Machine-learning estimates, not calculations

Within ML-predicted HSE06, the nearest-neighbour pair of a single Lu atom replacing Al and substitutional Ta on the Al site in wurtzite AlN in P63mc (remark: shallow levels aren't counted) is found to have a E(+2/+1) − E_VBM of 3.39 eV.

Within ML-estimated HSE06, the Cr_i-Cu_i pair in silicon is found to have a binding energy (positive if they attract) (Cr_i(+1) + Cu_i(+1) → Cr_i–Cu_i(+2)) of -0.09 eV.

Within ML-HSE06, a complex of one Mg atom in place of a host Zn atom and In substituting for Zn at nearest-neighbour separation in wurtzite ZnO is found to have a fixed-charge binding energy (q = +1) of -0.01 eV.

Mn on interstitial sites carrying total charge +3 in zinc-blende BAs was studied in ML-estimated r2SCAN, where its migration barrier equals 2.07 eV.

Within ML-HSE06, a single Sc atom replacing Ca and one C atom in place of a host F atom on neighbouring sites in fluorite CaF2 is found to have a defect-pair binding energy for C_F(-2) + Sc_Ca(0) → C_F–Sc_Ca(-2) of 1.23 eV.

An extra H atom between lattice sites directly beside the H_i defect in quartz-type GeO2 was studied in ML-estimated HSE06, where its complex binding energy for total charge +2 equals -0.67 eV.

Within ML-estimated HSE06, Al atom at an interstitial site in the +1 charge state in Ga2O3 (β-phase) is found to have a long-range migration barrier of 1.02 eV.

Within ML-estimated HSE06, As occupying one Zr site with a single Ta atom replacing Zr as its nearest neighbour in monoclinic ZrO2 is found to have a binding energy of the complex formed via As_Zr(-1) + Ta_Zr(+1) → As_Zr–Ta_Zr(0) of 0.3 eV.

Within ML-estimated HSE06, Be on the Al site beside an Ag_Al substitution in α-Al2O3 in R-3c is found to have a binding energy (attraction positive) for Ag_Al(0) + Be_Al(-1) → Ag_Al–Be_Al(-1) of 0.77 eV.

The Br_O-Se_O pair in polar orthorhombic HfO2 was studied in surrogate HSE06 (remark: shallow levels aren't counted), where its transition level for +7/+5 relative to the VBM equals 0.38 eV.

Within ML-estimated HSE06, Ti migration by the vacancy mechanism in C in Fd-3m (diamond-cubic, on C's site, paired with a vacancy of C, charge -2) is found to have an activation energy for migration of 7.99 eV.

Within surrogate HSE06, F substituting for C next to Mn at a C site in 4H-SiC (remark: shallow levels aren't counted) is found to have a transition level above valence band (-1/-2) of 3.07 eV.

Cr at an interstitial site directly beside the Hf_Ti substitutional defect in anatase TiO2 was studied in ML-HSE06, where its fixed-charge binding energy (q = +2) equals 0.01 eV.

A complex of P replacing an In atom and substitutional Ta on the In sublattice in zinc-blende InP was studied in ML-estimated HSE06 (remark: shallow levels aren't counted), where its location of ε(+1/0) above the valence band edge equals 1.21 eV.

A Sr atom occupying a Zr site paired with an extra, interstitial H atom in zircon-type ZrSiO4 was studied in surrogate HSE06 (remark: shallow levels aren't counted), where its transition level below conduction band (+1/-1) equals 5.66 eV.

A complex of C on the As site and a Be atom at an interstitial site in zinc-blende GaAs in F-43m was studied in surrogate HSE06, where its pair binding energy (C_As(-1) + Be_i(+2) → C_As–Be_i(+1)) equals 1.09 eV.